Properties predicted by machine learning (not first-principles results)

Compound	Symmetry	System	Theory	Remark	Estimated gap at face [eV]
Br₄CCuOTl(001) surface	P1̄	-	ML-r²SCAN+rVV10	-	2.77
delta-YDS(100) surface	Pnma	-	ML-DFT (r2SCAN)	-	4.63
ordered InSb₀.₅P₀.₅(102) surface	I4̄2d	-	ML-DFT (r2SCAN)	-	0.50
CoCrO4	Cmcm	(011) surface	ML-r²SCAN+U	-	1.64
FeSc₂Se₄(100) surface	C2/m	-	ML-DFT (r2SCAN)	-	0.55
O₁₃Si₂W₃(001) surface	P1̄	-	ML-DFT (r2SCAN)	-	2.16
CaCr₂K₂O₈(0001) surface	R3̄m	-	ML-DFT (r2SCAN)	-	3.02
Mg₂O₆SiTi(120) surface	Pnma	-	ML-DFT (r2SCAN)	-	3.13
Ba₄SSeTe₂(001) surface	P2/m	-	ML-r²SCAN+rVV10	-	1.67
O₉Ra₂V₃(001) surface	P2₁	-	ML-DFT (r2SCAN)	-	1.13
Ca₂GaInS₅(101̄0) surface	P6₃/mmc	-	ML-DFT (r2SCAN)	-	1.21
CdGaAsO	R3m	(0001) surface	ML-DFT (r2SCAN)	-	0.20
B₂Ba₂HgO₆(001) surface	Pbcn	-	ML-DFT (r2SCAN)	-	2.66
CaCl₂ (calcium chloride)	Pnma	(100) surface plane	ML-DFT (r2SCAN)	-	5.74
SrTiF₆ (strontium hexafluorotitanate)	Fm3̄m	(110) surface plane	ML-DFT (r2SCAN)	-	4.67
F₈RuSr₂(311) surface	C2/m	-	ML-DFT (r2SCAN)	-	0.73
Ba₂CuO₈P₂(201̄) surface	C2/m	-	ML-DFT (r2SCAN)	-	1.70
La2O3	R-3c	(01-12) surface	ML-DFT (r2SCAN)	-	3.45
As₈Mg₃Si₆(0001) surface	R3̄m	-	ML-r²SCAN+rVV10	-	0.79
N₃SbZr(221̄) surface	C2/c	-	ML-DFT (r2SCAN)	-	1.03
CuLa₄S₈Sb(041) surface	Cmmm	-	ML-DFT (r2SCAN)	-	0.82
As5AgO6	C2/m	(10-1) surface	ML-DFT (r2SCAN)	-	2.39
GaSb	P63mc	(10-10) surface	ML-r²SCAN+rVV10	-	0.40
double perovskite calcium magnesium tungstate(101̄) surface	-	-	ML-DFT (r2SCAN)	-	3.00
TeO₂ (tellurium dioxide)	P2₁2₁2₁	(001) surface plane	ML-r²SCAN+rVV10	-	3.46
F₄HgNa₂(010) surface	P2₁/c	-	ML-DFT (r2SCAN)	-	2.61
Ca₆MoO₈(110) surface	I4/mmm	-	ML-r²SCAN+U	-	1.13
AlB2O4Cl	P-1	(001) surface	ML-r²SCAN+U	-	5.95
Ba₂Ge₂MnS₁₀Si(101̄2) surface	P6₃mc	-	ML-r²SCAN+rVV10	-	0.38
MgMnMo₂N₄(100) surface	P2/c	-	ML-DFT (r2SCAN)	-	0.33
AgFK₂O(010) surface	P2₁/c	-	ML-DFT (r2SCAN)	-	1.79
O₇PbSm₂Zr(100) surface	Pmm2	-	ML-DFT (r2SCAN)	4f levels left out	1.62